At the ML-HSE06 level, RbLiU2S5 (space group I4/mcm) shows an estimated energy gap of 1.88 eV.
At the ML-r2SCAN+rVV10 level, Al0.38La0.37Sr0.25O1.38 glass (remark: a learned potential made the glass) shows a mass per unit volume of 4.80 g/cm^3.
At the ML-r²SCAN level, MgPoBr6 (space group R-3) shows a heat of formation of -0.95 eV atom⁻¹.
According to ML-r2SCAN+D4, CaGeSe2 (space group Pm) has a bulk modulus of 44.1 GPa.
According to ML-r²SCAN, TiTc3 (space group Fm-3m) has a bulk modulus of 268 GPa.
At the ML-r2SCAN with hybrid band edges level, amorphous Lu0.9Be0.1O1.45 on GaN (remark: a learned potential made the glass; this method failed a lab check) shows a conduction band discontinuity ΔE_c (positive if higher in Lu0.9Be0.1O1.45) of 1.41 eV.
At the ML-r2SCAN+rVV10 with HSE06 band edges level, Pm-3m PbTiO3(100) on Fm-3m PbTe(110) shows a valence band discontinuity ΔE_v (positive if higher in PbTiO3) of -1.84 eV.
At the ML-r²SCAN level, the (010) surface of Ba5Se4S (space group Immm) (from the bulk band edges) shows a valence band maximum below the vacuum level of 4.59 eV.
At the ML-HSE06 + spin-orbit coupling level, the In0.375Al0.625As0.6875P0.3125–GaAs0.625Sb0.375 heterointerface, coherently strained to (110)-oriented GaP (remark: this method failed a lab check) shows a conduction band discontinuity ΔE_c (positive if higher in GaAs0.625Sb0.375) of 0.19 eV.
At the ML-r²SCAN level, the (130) surface of CeSn (space group Cmcm) shows a work function φ of 3.41 eV.
At the ML-r²SCAN level, silicon germanium magnesium boron oxynitride glass (Si0.78Ge0.08Mg0.08B0.06O1.422N0.312) (remark: a learned potential made the glass) shows an ε_s of 5.13.
At the ML-HSE06 level, Zn4SnS3N12 (space group R-3m) shows an estimated energy gap of 2.57 eV.
According to ML-r2SCAN+rVV10 with HSE06 band edges, a hexagonal close-packed osmium(10-10) contact to cubic cadmium telluride (110), lattice match 2 (remark: this method failed a lab check) has a Schottky barrier height for electrons of -0.07 eV.
At the ML model of the study of a defect (r2SCAN+rVV10, against HSE06's band edges) level, a vacant S site in As3SbS6 (space group P21/m) (remark: further charges may be stable) shows a mid-gap defect formation energy in the most favourable chemical-potential limit of 0.67 eV.
According to ML-r²SCAN, Lu17Al6HfO36(10-1) surface (space group P1) has a DFT-r2SCAN adsorption energy of atomic fluorine of -3.25 eV.
According to ML-r²SCAN, Al28GaCu7Te4Mo4 (space group Cmcm) has an estimated energy gap of 0.00 eV.
According to ML-r²SCAN, CuTiNH (space group P4/mmm) has a heat of formation of -0.68 eV atom⁻¹.
According to ML-r²SCAN, SrLaRh4 (space group F-43m) has a heat of formation of -0.50 eV atom⁻¹.
At the ML-HSE06 level, Ba2Be2(CN2)N2 (space group R-3m) shows a static dielectric constant κ of 14.8.
At the ML-r2SCAN+rVV10 level, Pd2NiAl4 (space group R-3m) shows a heat of formation of -0.72 eV atom⁻¹.
At the ML-r²SCAN level, ordered Na2SnSe0.75S2.25 (space group P4/ncc) (remark: without LO-TO splitting) shows a highest Γ-point phonon frequency of 375 cm^-1.
According to ML-r2SCAN with HSE06 band edges, ScPt3 on InGaP2(110) (remark: this method failed a lab check) has a Schottky barrier height for electrons of 0.79 eV.
According to ML-PBEsol, Mn2FeRuN4(100) surface (space group P1) has a work function φ of 4.60 eV.
At the ML-r2SCAN+rVV10 with HSE06 band edges level, Pnma BaCl2(100) on Fd-3m Si(110) shows a valence band discontinuity ΔE_v (positive if higher in BaCl2) of -3.79 eV.